{"compound": "Mn₂O₅Sr", "space_group": "Cmcm, No. 63", "method": "ML-HSE06", "ion-clamped dielectric constant": 5.5}
{"compound": "CaI₂N₂Sr₃", "space_group": "R3̄m, No. 166", "method": "ML-r2SCAN", "r2SCAN-calculated ε_inf": 4.9}
{"compound": "CrSnTiO6", "space_group": "P42nm", "method": "ML-PBEsol+U", "ion-clamped dielectric constant": 9}
{"compound": "As₂Se₃Y₄", "space_group": "P3̄m1, No. 164", "method": "ML-r2SCAN", "r2SCAN-calculated ε_inf": 8}